monoclinic In2RaO4 [P21/m, monoclinic] / ML-r²SCAN / effective mass of electrons 0.30 m_0
CdTe(100)/KTaO3(100) / ML-r2SCAN+rVV10 (remark: this method failed a lab check) / separation work 0.45 J/m²
monoclinic Sn2Hg2SbAs3 [C2, monoclinic] / ML-r2SCANh / estimated Eg 0.00 eV
monoclinic Sr23Si8TeO40 [P2, monoclinic], (110) facet / ML-r²SCAN / surface energy per unit area 0.80 J/m²